silver zinc indium selenide (AgZnInSe3) (Cm, no. 8), temperature: 300 K
functional: ML-r2SCAN+rVV10
lattice thermal diffusivity: 0.87 mm²/s

Pr2Ta2O7Br2 (C2/m, no. 12), temperature: 300 K
functional: ML-r2SCAN
lattice thermal diffusivity: 2.82 mm²/s

MgCdCu4Ge2S8 (P-1, no. 2), temperature: 300 K
functional: ML-r2SCAN
lattice thermal diffusivity: 1.62 mm²/s

Sr2P2Se6 (P2_1/c, no. 14), temperature: 300 K
functional: ML-r2SCAN+rVV10
lattice thermal diffusivity: 0.87 mm²/s

NiTeS4 (P21/c), at 300 K
functional: ML-r2SCAN+U
lattice thermal diffusivity: 2.48 mm²/s

magnesium cadmium zinc sulfide (Mg2CdZnS4) (I-42m, no. 121), temperature: 300 K
functional: ML-r2SCAN
lattice thermal diffusivity: 6.2 mm²/s

TlMgF3 (C2/m), at 300 K
functional: ML-r2SCAN+U
lattice thermal diffusivity: 0.58 mm²/s

calcium manganese germanide (CaMnGe) (P4/nmm, no. 129), temperature: 300 K
functional: ML-r2SCAN
lattice thermal diffusivity: 3.75 mm²/s

Cu3Zn(ONa)6F2 (R-3m, no. 166), temperature: 300 K
functional: ML-r2SCAN
lattice thermal diffusivity: 1.33 mm²/s

Pb5Ru2O9Br2 (P6_3/mmc, no. 194), temperature: 300 K
functional: ML-r2SCAN
lattice thermal diffusivity: 0.69 mm²/s

PbCu2GeSe3S (P4/nmm, no. 129), temperature: 300 K
functional: ML-r2SCAN+rVV10
lattice thermal diffusivity: 0.46 mm²/s

SrZn(CO3)2 (R-3, no. 148), temperature: 300 K
functional: ML-r2SCAN
lattice thermal diffusivity: 0.96 mm²/s

Lu2Ti3Sn2O13 (P1), at 300 K
functional: ML-r2SCAN
lattice thermal diffusivity: 1.13 mm²/s

CuS2O5 (C2/c), at 300 K
functional: ML-r2SCAN+rVV10
lattice thermal diffusivity: 0.79 mm²/s

Ba4SbPO (I4mm), at 300 K
functional: ML-r2SCAN+rVV10
lattice thermal diffusivity: 0.72 mm²/s

zinc titanium oxide (Zn2Ti3O8) (C2/m, no. 12), temperature: 300 K
functional: ML-r2SCAN
lattice thermal diffusivity: 1.44 mm²/s

NaLiS4O14 (Pm), at 300 K
functional: ML-r2SCAN
lattice thermal diffusivity: 0.373 mm²/s

lanthanum yttrium indium oxide (La2YInO6) (P2_1/c, no. 14), temperature: 300 K
functional: ML-r2SCAN
lattice thermal diffusivity: 1.15 mm²/s

nickel iron osmium oxide (Ni2FeOsO6) (R3, no. 146), temperature: 300 K
functional: ML-r2SCAN
lattice thermal diffusivity: 3.44 mm²/s

KLi6RuO6 (R-3m), at 300 K
functional: ML-r2SCAN
lattice thermal diffusivity: 2.55 mm²/s

YPS4 (P-1, no. 2), temperature: 300 K
functional: ML-r2SCAN+rVV10
lattice thermal diffusivity: 1.60 mm²/s

CaSbF5 (Pbcm, no. 57), temperature: 300 K
functional: ML-r2SCAN
lattice thermal diffusivity: 0.48 mm²/s

LiPO3NH3 (R3), at 300 K
functional: ML-r2SCAN
lattice thermal diffusivity: 1.72 mm²/s

Gd3O4I (P4/mmm, no. 123), temperature: 300 K
functional: ML-r2SCAN
lattice thermal diffusivity: 2.74 mm²/s